Estimates, from a fitted model

For each compound: ML-estimated band-gap energy [electron volts]; ML-estimated ε_∞; ML-estimated highest Γ-point phonon frequency [cm⁻¹]; ML-estimated thermal conductivity [W/(cm K)]; ML-estimated atomic volume [Å^3]
In<sub>2</sub>GaN<sub>3</sub> | 1.47, 6.2, 664, 0.314, 14.0
K1.9Rb0.1S | 2.31, 2.97, 185, 0.0259, 34
Eu2Fe2S2O3 | 1.49, 6.7, 511, 0.0350, 15.4
BaLaCuSe<sub>3</sub> | 2.09, 6.4, 193, 0.0105, 27
LiGa(GeS3)2 | 3.33, 4.99, 472, 0.0191, 22
Ba<sub>2</sub>BiPO<sub>6</sub> | 3.33, 3.72, 985, 0.0121, 16.4
BaLu1.98Gd0.02Se4 | 2.16, 6.2, 206, 0.0133, 28
Mn<sub>0.7</sub>Co<sub>0.3</sub>H<sub>6</sub>C<sub>2</sub>O<sub>6</sub> | 3.82, 2.57, 3278, 0.0193, 9.9
SrGa<sub>2</sub>As<sub>2</sub> | 0.74, 11.8, 260, 0.0414, 24
Nd<sub>0.21</sub>La<sub>0.79</sub>AgV<sub>4</sub>O<sub>12</sub> | 2.12, 4.41, 973, 0.0152, 14.1
Cmce V<sub>0.6</sub>P<sub>1.4</sub>Zn<sub>3</sub>O<sub>8</sub> | 3.49, 3.24, 1214, 0.0222, 11.7
C2/c CoC<sub>2</sub>N<sub>6</sub> | 3.35, 3.94, 2511, 0.075, 13.3
Cs<sub>8</sub>Fe<sub>2</sub>O<sub>7</sub> | 2.31, 3.54, 565, 0.0091, 25
Cd0.9Sr0.1Se | 1.88, 6.0, 207, 0.0207, 28
CsPbS<sub>2</sub>Br | 1.97, 4.60, 375, 0.00475, 33
Rb<sub>3</sub>Bi<sub>2</sub>Cl<sub>9</sub> | 3.02, 3.43, 285, 0.00375, 32
Pbca K<sub>3</sub>Ga<sub>0.9</sub>Al<sub>0.1</sub>As<sub>2</sub> | 1.15, 6.1, 327, 0.0104, 31
Mg<sub>2</sub>BN<sub>2</sub>Br | 4.56, 3.36, 1679, 0.0496, 15.7
KB15 | 0.58, 7.7, 1204, 0.57, 8.5
BaCsGaS3 | 3.69, 4.02, 385, 0.0089, 31
Y0.01Sc0.99O0.1N0.87 | 1.53, 7.8, 530, 0.120, 11.4
RbLaHgGeS<sub>5</sub> | 2.89, 5.3, 427, 0.0063, 26
Ca<sub>2</sub>CoGe<sub>2</sub>S<sub>6</sub>O | 2.58, 4.81, 606, 0.0130, 21
Al1.99Si0.01O3 | 8.89, 3.01, 790, 0.261, 8.6